Learned estimates of DFT results:

ML-r2SCAN+rVV10 run on Fd-3m MgAl2O4(110) on P63/mmc SrAgP(10-10) finished: shortest distance across = 2.18 Å
ML-r2SCAN+rVV10 run on cubic ZrRu(110)/monoclinic La2Si2O7(001) stack finished: shortest distance across = 2.12 Å
ML-r2SCAN+rVV10 run on cubic LaMg(110)/rhombohedral AlF3(11-20) stack, lattice match 3 finished: shortest distance across = 2.15 Å
ML-r2SCAN+rVV10 run on P-4m2 InGaAs2(001) [zincblende (100)] on I41/a BaWO4(001) finished: shortest distance across = 2.13 Å
ML-r2SCAN+rVV10 run on tetragonal Ir3Si(001)/cubic Sc2O3(110) stack finished: shortest distance across = 1.84 Å
ML-r2SCAN+rVV10 run on NaCl-type KH(100)/monoclinic Y2SiO5(10-1) stack finished: shortest distance across = 2.23 Å
ML-r2SCAN+rVV10 run on Fm-3m TiN(100) on 4H SiC(11-20) finished: shortest distance across = 1.84 Å
ML-r2SCAN+rVV10 run on tetragonal TaO2(100)/tetragonal WSi2(110) stack finished: shortest distance across = 1.84 Å